Surrogate-model predictions

I4/mmm MoSi$_2$(101)/P4mm BaTiO$_3$(100) by ML-estimated r2SCAN+rVV10 (remark: this method failed a lab check: work of separation) → interface separation energy 1.94 J/m^2
P6322 Ni3N(0001) on I-42m V3S(110) by ML-estimated r2SCAN+rVV10 → interface separation energy 3.95 J/m^2
C2/m Nb$_6$C$_5$(021)/P6$_3$/mmc Ru(0001) by ML-estimated r2SCAN+rVV10 → interface separation energy 3.94 J/m^2
Cmcm Pd$_3$S(111)/I4/mmm MoSi$_2$(101) by ML-estimated r2SCAN+rVV10 → interface separation energy 3.73 J/m^2
Im-3m Cr(111) on P63mc CdSe(0001)A by ML-estimated r2SCAN+rVV10 (remark: this method failed a lab check: work of separation) → interface separation energy 1.72 J/m^2
Ca(001) on ZrO2(110) (polar orthorhombic hafnia structure) by ML-estimated r2SCAN+rVV10 (remark: this method failed a lab check: a work of adhesion's change between two substrates) → work of interfacial separation per unit area 1.67 J/m^2
Fm-3m Ac(100) on Fm-3m Co2FeGa(100) by ML-estimated r2SCAN+rVV10 → interface separation energy 2.95 J/m^2
Pnnm Pd$_2$B(101)/R$\bar{3}$m NaHF$_2$(01$\bar{1}$2) by ML-estimated r2SCAN+rVV10 (remark: this method failed a lab check: work of separation) → interface separation energy 0.38 J/m^2
P2$_1$/c LaTaO$_4$(100)/Pnma NdRhO$_3$(100) by ML-estimated r2SCAN+rVV10 → interface separation energy 1.56 J/m^2
R$\bar{3}$m CuAlO$_2$(01$\bar{1}$2)/Fd$\bar{3}$m C(110) by ML-estimated r2SCAN+rVV10 → interface separation energy 1.63 J/m^2
P63/mmc Mg(10-11) on P42/mnm Ti2N(111) by ML-estimated r2SCAN+rVV10 → interface separation energy 2.24 J/m^2
B-type pentoxide-type Nb$_2$O$_5$(100)/La(001) interface by ML-estimated r2SCAN+rVV10 (remark: this method failed a lab check: a work of adhesion's change between two substrates) → work of interfacial separation per unit area 2.56 J/m^2
P6$_3$/mmc Sr(10$\bar{1}$1)/Fm$\bar{3}$m NaBr(100) by ML-estimated r2SCAN+rVV10 (remark: this method failed a lab check: work of separation) → interface separation energy 0.36 J/m^2
Pm$\bar{3}$m FeRh(100)/Fd$\bar{3}$m ZnAl$_2$O$_4$(100) by ML-estimated r2SCAN+rVV10 (remark: this method failed a lab check: work of separation) → interface separation energy 3.07 J/m^2
Fm$\bar{3}$m Pt(111)/Pmn2$_1$ AgCd$_2$GaS$_4$(100) by ML-estimated r2SCAN+rVV10 (remark: this method failed a lab check: work of separation) → interface separation energy 1.55 J/m^2
I4$_1$/amd Sn(110)/P6/mmm NdGa$_2$(0001) by ML-estimated r2SCAN+rVV10 → interface separation energy 2.13 J/m^2
C2/m CoGe(100)/P4$_2$/mnm FeGa$_3$(101) by ML-estimated r2SCAN+rVV10 (remark: this method failed a lab check: work of separation) → interface separation energy 3.07 J/m^2
Fd-3m TiW(100) [bcc (100)] on P3121 IrGe4(0001) by ML-estimated r2SCAN+rVV10 → interface separation energy 4.18 J/m^2
Pm$\bar{3}$m CuAu$_3$(100)/R$\bar{3}$m RbPrSe$_2$(10$\bar{1}$1) by ML-estimated r2SCAN+rVV10 (remark: this method failed a lab check: work of separation) → interface separation energy 0.82 J/m^2
P63/mmc Be(0001) on I4/mcm Ni2B(101) by ML-estimated r2SCAN+rVV10 → interface separation energy 4.34 J/m^2
Fm$\bar{3}$m Pd(100)/Pm$\bar{3}$m PrHg(110) by ML-estimated r2SCAN+rVV10 → interface separation energy 3.82 J/m^2
Al$_2$O$_3$(0001) (corundum type)/Ce(001) interface by ML-estimated r2SCAN+rVV10 (remark: this method failed a lab check: a work of adhesion's change between two substrates) → work of interfacial separation per unit area 1.87 J/m^2
Pm$\bar{3}$m SmRh(111)/I4$_1$/amd ThCl$_4$(101) by ML-estimated r2SCAN+rVV10 (remark: this method failed a lab check: work of separation) → interface separation energy 1.16 J/m^2
Im-3m V(110) on Fm-3m NbN(100) by ML-estimated r2SCAN+rVV10 → interface separation energy 3.92 J/m^2